formula	space group	theory	cohesive energy [eV/atom]
Sr2BeReO4	P21/m	ML-r2SCAN meta-GGA	5.81
MnCr2C	P-3m1	ML-r2SCAN meta-GGA	4.36
calcium thallium oxide Ca₂Tl₂O₅	C2/m	ML-r2SCAN meta-GGA	4.36
lanthanum thorium iron germanide LaTh₃Fe₈Ge₈	P4/mmm	ML-r2SCAN meta-GGA	4.92
YAlS3	Pm	ML-r2SCAN meta-GGA	5.10
cadmium gold tin sulfide CdAu₂SnS₄	Pmma	ML-r2SCAN meta-GGA	3.23
cobalt platinum boride Co₂Pt₃B₂	P4/nmm	ML-r2SCAN meta-GGA	5.71
La7Fe2Se2	Imm2	ML-r2SCAN meta-GGA	4.46
dihafnium nitride	P-3m1	ML-r2SCAN meta-GGA	7.18
YCu2Pt20	Fd-3m	ML-r2SCAN meta-GGA	5.74
Sr₂ThRh₄Au₃ intermetallic	P-4m2	ML-r2SCAN meta-GGA	4.67
LaAl3P2	P6/mmm	ML-r2SCAN meta-GGA	4.33
FePt₆Ir intermetallic	Fm-3m	ML-r2SCAN meta-GGA	5.91
Pu2S	P-3m1	ML-r2SCAN meta-GGA	4.58
calcium molybdenum oxide CaMo₂O₇	Pa-3	ML-r2SCAN meta-GGA	5.77
CsIn₂Br₂Cl₄	Pca2₁	ML-r²SCAN+rVV10	3.03